Surrogate-model predictions

Q: What does ML-predicted r2SCAN+rVV10 give for F-43m GaAs(110) on Fddd Ag2SO4(011)?
A: The work of separation is 1.1 J/m2.

Task: estimate the ML-predicted r2SCAN+rVV10 result for Os(10-10) on CoSi2(110).
Answer: work of separation 5.17 J/m2

Q: What does ML-predicted r2SCAN+rVV10 give for ThN(111) on SiO2(101) (P4_12_12) (remark: this method failed a lab check: work of separation)?
A: The work of separation is 3.24 J/m2.

Q: What does ML-predicted r2SCAN+rVV10 give for Ni2Si(100) on TiSi2(010) (Cmcm)?
A: The work of separation is 4.52 J/m2.